Estimates, from a fitted model

# ML-estimated Young's modulus [GPa]; ML-estimated melting point [kelvin]; ML-estimated Debye temperature [K]
Zn8Ni5 = 148, 1162, 380
Al4CuO7 = 264, 1995, 770
O3IrAs = 124, 1234, 330
Ti0.47V0.53C (Fm-3m, No. 225) = 484, 2984, 920
NiCa(SO4)2 = 99, 1232, 490
Zr4AlC3 (P6_3/mmc, No. 194) = 279, 2725, 600
BaZr(NbO4)2 = 143, 1938, 410
Pd0.49Co0.51 = 193, 1615, 360